Within ML-r2SCAN meta-GGA, orthorhombic MgAu2Al2 (No. 59) is found to have a fraction of incident sunlight absorbed by an opaque specimen of 32.1 %.
orthorhombic Al2ZrO5 (No. 58) was studied in ML-r2SCAN meta-GGA, where its magnetic moment equals 0.000 Bohr magnetons per atom.
Within ML-r2SCAN meta-GGA, PtAg4Zn5 (P4/mmm) is found to have a C12 of 114 GPa.
Within ML-r2SCAN+rVV10, tetragonal Rb3KS2 (No. 115) (300 K) is found to have a lattice contribution to the thermal conductivity with 100 nm grains of 1.39 W m⁻¹ K⁻¹.
Within ML-r2SCAN meta-GGA, orthorhombic NiCu4Zn (No. 65) is found to have a T_vis of a 10 nm film of 26.8 %.
Within ML-r2SCAN meta-GGA, monoclinic PuTi2TlAgBiO10 (No. 6) is found to have a magnetic moment of 0.001 Bohr magnetons per atom.
Pu2NiSe4 (C2/m) was studied in ML-r2SCAN meta-GGA, where its √⟨v_F²⟩ equals 1.50 ×10⁵ m/s.
Within ML-r2SCAN+U, trigonal SrInCrF6 (No. 156) is found to have a specific isochoric heat capacity cv at T = 298 K of 0.527 J/g·K.
orthorhombic InSn4Co5 (No. 71) was studied in ML-r2SCAN+rVV10, where its interband ε2 at 0.5 eV equals 37.0.
Au (001) deposited on KCl (110) was studied in ML-r2SCAN+rVV10 (remark: this method failed a lab check), where its work of adhesion (capped at twice the metal surface energy) equals 0.454 J m-2.
monoclinic Hf3Co5Sb5 (No. 5) was studied in ML-r2SCAN with spin–orbit coupling, where its valence-band linear Rashba/Dresselhaus spin-splitting coefficient equals 0.1479 eV Å.
tetragonal Zn2Fe2OTe3 (No. 115) was studied in ML-HSE06 hybrid DFT, where its birefringence equals 0.078.
tetragonal Li2Ga3Si3AgSe8S4 (No. 82) was studied in ML-r2SCAN+rVV10, where its mh (∥ ab) equals 3.2 mₑ.
monoclinic sodium hexafluorozirconate(IV) (Na2ZrF6) (No. 14) was studied in ML-r2SCAN shifted to the HSE06 gap, where its refractive index n (λ = 589 nm) equals 1.46.
tetragonal Ba3InAs2 (No. 90) was studied in ML-r2SCAN meta-GGA, where its E_coh equals 3.48 eV/atom.
non-crystalline nickel-silicon-phosphorus-carbon (14 at.% Ni, 69 at.% Si, 8 at.% P and 9 at.% C) was studied in ML-r2SCAN meta-GGA (remark: a learned potential made the glass), where its mean coordination number equals 6.4.